Surrogate-model predictions

Pnma IrGe(001) on Fm-3m MgSe(100) by ML-predicted r²SCAN+rVV10 (remark: this method failed a lab check: work of separation) → ideal work of separation (W_sep) 0.67 J/m^2
Pm-3m LaPd3(110) on P6/mmm BaAg5(0001) by ML-predicted r²SCAN+rVV10 → ideal work of separation (W_sep) 2.52 J/m^2
Y(0001) on Mo2N(101) (anti-anatase structure) by ML-predicted r²SCAN+rVV10 (remark: this method has passed no lab check, and failed one on pairs that react) → separation work 3.96 J/m^2
rutile RuO₂(100)/orthorhombic Zn₂SnO₄(010) [spinel (110)] interface by ML-predicted r²SCAN+rVV10 (remark: this method failed a lab check: work of separation) → ideal work of separation (W_sep) 2.61 J/m^2
hexagonal Mo₂GaC(0001)/cubic PbSe(100) interface by ML-predicted r²SCAN+rVV10 (remark: this method failed a lab check: work of separation) → ideal work of separation (W_sep) 2.8 J/m^2
pyrite-type CuS₂(110)/rhombohedral Al₂O₃(011̄2) interface by ML-predicted r²SCAN+rVV10 (remark: this method failed a lab check: work of separation) → ideal work of separation (W_sep) 0.56 J/m^2
orthorhombic CaCl₂(100)/trigonal ZrSe₂(0001) interface by ML-predicted r²SCAN+rVV10 → ideal work of separation (W_sep) 0.11 J/m^2
TiAl(101) bonded to rutile-type GeO₂(100) by ML-predicted r²SCAN+rVV10 (remark: this method failed a lab check: a work of adhesion's change between two substrates) → separation work 3.54 J/m^2
rhombohedral LiPb(101̄1)/rhombohedral CrI₃(0001) interface by ML-predicted r²SCAN+rVV10 (remark: this method failed a lab check: work of separation) → ideal work of separation (W_sep) 0.69 J/m^2
Pa-3 PtP2(110) on I-42d CuAlSe2(110) by ML-predicted r²SCAN+rVV10 → ideal work of separation (W_sep) 1.53 J/m^2
cubic KTaO₃(110)/orthorhombic CaTiO₃(100) interface by ML-predicted r²SCAN+rVV10 → ideal work of separation (W_sep) 2.66 J/m^2
tetragonal VNi₃(101)/tetragonal Ti₃Ge(110) interface by ML-predicted r²SCAN+rVV10 → ideal work of separation (W_sep) 4.42 J/m^2